Al2O3 covered by Tc3Pt, with 4.5 O/nm² at the interface; ML-r2SCAN (remark: a learned potential made the glass); rigid work of separation: 2.0 J/m^2
PdAgGaF5 in C2/c, #15; ML-r2SCAN; predicted E_gap: 0.7 eV